## Sc2InSe [P4/nmm], neutral Se vacancy
ML-r2SCAN results
change in net magnetic moment per vacancy: 0.004 μB

## Nb$_3$TiZr$_{24}$Y$_4$N$_{32}$ [Fm-3m, #225], neutral nitrogen vacancy defect
ML-r2SCAN results
change in net magnetic moment per vacancy: 0.003 μB